Provenance: each value below was estimated by a machine-learned model emulating the named method, and none was calculated or measured. Some random noise has been added.

In this work, the pairing energy (neutral pair from neutral constituents, positive = bound) for Co on Si's site next to interstitial Al in zinc-blende SiGe (F-43m, an ordered alloy) at the ML-predicted DFT-HSE06 level is about 2.56 eV.
What does ML-predicted DFT-HSE06 give for the binding energy (positive if they attract) (between neutral defects) of Ni on Ge's site next to interstitial N in zinc-blende SiGe (F-43m, an ordered alloy)? 1.3 eV.
Method: ML-predicted DFT-HSE06; property: binding energy (positive if they attract) (between neutral defects); structure: the Na_Si-S_Ge associate in zincblende Si₀.₅Ge₀.₅ (F-43m, atomically ordered alloy); value: 3.4 eV.
Within the ML-predicted DFT-HSE06 approximation, the trap binding energy (last interstitial only, all species neutral, positive if trapped) for interstitial B held at a cluster of four Be substituted next to a vacancy in diamond cubic Si takes the value 3.7 eV.
For the binding energy (positive if they attract) (between neutral defects) for Br on Si's site next to interstitial Co in zinc-blende SiGe (F-43m, an ordered alloy), the ML-predicted DFT-HSE06 value is 1.7 eV.
The ML-predicted DFT-HSE06 functional places the stepwise interstitial binding energy for the Ge2V complex in diamond cubic silicon (Fd-3m, no. 227) with the Ag interstitial attached (remark: all defects neutral) at 4.8 eV.
Note that the ML-predicted DFT-HSE06 interstitial trapping energy (energy before capture minus energy after, neutral charge states throughout) for a single Ag interstitial added to the BeV complex in Si is 4.6 eV.
Result for Si-I containing a single S interstitial attached to a vacant site bordered by one Zn in substitutional positions (remark: all defects neutral), ML-predicted DFT-HSE06 level, stepwise interstitial binding energy: 5.1 eV.
Within the ML-predicted DFT-HSE06 approximation, the binding energy (positive if they attract) (between neutral defects) for a defect pair of the Mn interstitial and C at the Si position in zinc-blende GeSi (alloy in an ordered configuration) takes the value about 0.88 eV.
Result for the Cu–Cr complex (CuGe–CrGe) in zinc-blende Si₀.₅Ge₀.₅ (alloy with ordered site occupancy), ML-predicted DFT-HSE06 level, complex binding energy (positive = bound) for neutral pair from neutral constituents: about 0.7 eV.
The pairing energy (neutral defects, energy released on pairing) that ML-predicted DFT-HSE06 assigns to a pair made of B at an interstitial site and a substitutional Pd impurity at the Ge site in zinc blende SiGe (ordered alloy phase) is about 3.5 eV.
With the ML-predicted DFT-HSE06 functional, the attachment energy (one extra neutral interstitial joining a neutral cluster, positive if bound) for diamond-cubic Ge (Fd-3m) containing N at an interstitial site attached to the dopant-decorated vacancy In3V works out to about 3.29 eV.
